Rough figures, taken from calculations and perturbed at random

Crystal; System; Theory; (+/2-) defect level above the top of the valence band [eV]
monoclinic HfO₂; complex of nitrogen substituting for oxygen and indium substituting for hafnium; approximate HSE06; 2.34